{"compound": "CaEuGeSe2S2", "space_group": "Ama2, no. 40", "method": "ML-r²SCAN+rVV10", "m*_DOS,h [m0]": 28.5}
{"compound": "amorphous Ti76W13Si7Nb4 oxide", "method": "ML-r²SCAN+rVV10", "remark": "a learned potential made the glass", "average bond length d_avg [Å]": 1.903}
{"compound": "potassium protactinium fluoride K2PaF7", "space_group": "C2/c, no. 15", "method": "ML-r2SCAN", "average acoustic velocity [km s⁻¹]": 2.02}
{"compound": "Sr2Mg7Cu2Rh10", "space_group": "P-3m1", "method": "ML-r2SCAN", "absorptive part ε2 of the complex permittivity for 633 nm light": 15.5}